# ML estimates for known or invented materials

AgPd7Te2 (I4/mmm, No. 139), (001) face
functional: ML-RPBE
N adsorption energy (RPBE): 1.36 eV

AlHfZn2 (P4/mmm, No. 123), (001) face
functional: an ML model of the study of adsorption in HSE06 (starting from r2SCAN's structures)
adsorption energy E_ads of OH calculated with the HSE06 hybrid functional: -1.53 eV

N3Sr5 (C2/m, No. 12), (100) face
functional: an ML model of the study of adsorption in HSE06+D4 (starting from r2SCAN+rVV10's structures)
adsorption energy of hydrogen from HSE06 with the D4 dispersion correction: -1.51 eV

Mg2Ti2AlIn (Cm), (001) surface
functional: ML-RPBE
N adsorption energy (RPBE): -0.98 eV